Surrogate-model predictions

We ran estimated HSE06 hybrid DFT on the Al_Ga-In_Ga associate in IGZO in P2/m (chemically ordered alloy) (remark: shallow levels aren't counted) and found that its (+/0) CTL above the VBM is 0.08 eV.
When Na interstitial migration in monoclinic zirconia (singly positive) is calculated with surrogate r2SCAN meta-GGA, the migration barrier is 2.32 eV.
When the Fe_Hf-Sc_Hf associate in HZO in Pc (chemically ordered alloy) is calculated with estimated HSE06 hybrid DFT, the binding energy of the complex (positive = bound) for (Fe_Hf–Sc_Hf) (q = -5) formed from Fe_Hf (q = -4) + Sc_Hf (q = -1) is -0.45 eV.
When the S_O-Si_In associate in c-indium oxide is calculated with surrogate HSE06 hybrid DFT (remark: shallow levels aren't counted), the (7+/5+) CTL above the VBM is 0.43 eV.
When the Sn_C-Te_C associate in diamond (carbon) is calculated with estimated HSE06 hybrid DFT (remark: shallow levels aren't counted), the (+/0) CTL above the VBM is 2.98 eV.
When Ge on Si's site next to interstitial H in 4H-SiC in P63mc is calculated with ML-predicted HSE06 hybrid DFT, the binding energy of the complex (positive = bound) for EF at midgap is 0.14 eV.
When the I_N-F_i associate in wurtzite gallium nitride is calculated with estimated HSE06 hybrid DFT, the binding energy of the complex (positive = bound) for (I_N–F_i) (q = +1) formed from I_N (q = +2) + F_i (q = -1) is 1.4 eV.
When the As_N-V_N associate in 2H-aluminum nitride is calculated with ML-predicted HSE06 hybrid DFT, the binding energy of the complex (positive = bound) for (As_N–V_N) (q = +2) formed from As_N (q = +1) + V_N (q = +1) is 0.45 eV.
We ran ML-predicted HSE06 hybrid DFT on the C_O-Cd_Hf associate in monoclinic hafnium oxide and found that its binding energy of the complex (positive = bound) for (C_O–Cd_Hf) (q = -3) formed from C_O (q = -1) + Cd_Hf (q = -2) is -0.19 eV.
When the Hf_Al-P_La associate in rhombohedral perovskite lanthanum aluminate is calculated with surrogate HSE06 hybrid DFT (remark: shallow levels aren't counted), the (3+/+) CTL above the VBM is 3 eV.
When the Na_Si-Ta_Si associate in zircon-type hafnium silicate is calculated with estimated HSE06 hybrid DFT, the binding energy of the complex (positive = bound) for (Na_Si–Ta_Si) (q = -4) formed from Na_Si (q = -3) + Ta_Si (q = -1) is -0.48 eV.
When the Mg_Mo-F_i associate in 2H-molybdenum disulfide is calculated with surrogate HSE06 hybrid DFT, the binding energy of the complex (positive = bound) for EF at the VBM is 1.04 eV.
When Ta on Ga's site next to interstitial Cu in β-Ga2O3 in C2/m is calculated with surrogate HSE06 hybrid DFT, the binding energy of the complex (positive = bound) for (Ta_Ga–Cu_i) (q = +3) formed from Ta_Ga (q = +2) + Cu_i (q = +1) is -0.51 eV.
We ran ML-HSE06 hybrid DFT on Hf on Ga's site next to interstitial H in zinc-blende GaAs in F-43m (remark: shallow levels aren't counted) and found that its (2+/0) CTL below the CBM is 0.97 eV.
When Mo migration by the interstitial mechanism in InGaAs2 in P-4m2 (ordered zinc-blende, charge +1) is calculated with surrogate r2SCAN meta-GGA, the migration barrier is 0.67 eV.
We ran surrogate HSE06 hybrid DFT on the Cl_O-Mn_i associate in theta-alumina and found that its binding energy of the complex (positive = bound) for (Cl_O–Mn_i) (q = -1) formed from Cl_O (q = -1) + Mn_i (q = 0) is 0.83 eV.
When the Hf_La-P_La associate in hexagonal lanthanum oxide in P-3m1 is calculated with estimated HSE06 hybrid DFT (remark: shallow levels aren't counted), the (3+/+) CTL above the VBM is 3.73 eV.
We ran estimated HSE06 hybrid DFT on the Al_Mg-Mn_i associate in periclase (magnesium oxide) and found that its binding energy of the complex (positive = bound) for EF at the VBM is -1.27 eV.
We ran ML-predicted HSE06 hybrid DFT on a defect pair of the F interstitial and the vanadium interstitial in diamond cubic silicon and found that its binding energy of the complex (positive = bound) for (F_i–vanadium_i) (q = +1) formed from F_i (q = +1) + vanadium_i (q = 0) is 1.35 eV.
We ran estimated r2SCAN meta-GGA on Co migration by the interstitial mechanism in Si2N2O in Cmc21 (orthorhombic, charge +2) and found that its migration barrier is 0.39 eV.
When the Br_O-Se_O associate in α-quartz silica is calculated with ML-predicted HSE06 hybrid DFT (remark: shallow levels aren't counted), the (2+/+) CTL above the VBM is 0.96 eV.
We ran ML-estimated HSE06 hybrid DFT on the Na_In-Se_P associate in zincblende indium phosphide and found that its binding energy of the complex (positive = bound) for (Na_In–Se_P) (q = 0) formed from Na_In (q = -1) + Se_P (q = +1) is 0.78 eV.
We ran surrogate r2SCAN meta-GGA on Br interstitial migration in garnet YAG (triply positive) and found that its migration barrier is 1.46 eV.
We ran estimated HSE06 hybrid DFT on the N_F-Zr_Ca associate in cubic calcium fluoride (remark: shallow levels aren't counted) and found that its (0/-) CTL below the CBM is 1.12 eV.
We ran ML-predicted r2SCAN meta-GGA on Pd interstitial migration in zincblende boron arsenide (net charge 0) and found that its migration barrier is 1.24 eV.
We ran ML-r2SCAN meta-GGA on Au interstitial migration in zincblende cadmium telluride (singly positive) and found that its migration barrier is 0.49 eV.
We ran ML-estimated HSE06 hybrid DFT on the Ti_B-Zr_B associate in boron nitride in F-43m and found that its binding energy of the complex (positive = bound) for (Ti_B–Zr_B) (q = 0) formed from Ti_B (q = 0) + Zr_B (q = 0) is 1.54 eV.
We ran ML-predicted HSE06 hybrid DFT on the Sn_Ge-Mn_i associate in alpha-germanium and found that its binding energy of the complex (positive = bound) for (Sn_Ge–Mn_i) (q = +1) formed from Sn_Ge (q = 0) + Mn_i (q = +1) is 0.11 eV.
We ran estimated r2SCAN meta-GGA on vanadium interstitial migration in cuprite cuprous oxide (singly positive) and found that its migration barrier is 0.88 eV.
When In on Y's site next to W on Y's site in cubic Y2O3 in Ia-3 is calculated with estimated HSE06 hybrid DFT (remark: shallow levels aren't counted), the (2-/3-) CTL above the VBM is 5.54 eV.
We ran ML-HSE06 hybrid DFT on the Ag_Zr-P_Si associate in zircon (ZrSiO4) (remark: shallow levels aren't counted) and found that its (0/-) CTL above the VBM is 1.41 eV.
We ran ML-predicted HSE06 hybrid DFT on Sr on Si's site next to a vacancy of N in beta-Si3N4 in P63/m and found that its binding energy of the complex (positive = bound) for (Sr_Si–V_N) (q = +3) formed from Sr_Si (q = 0) + V_N (q = +3) is 3.57 eV.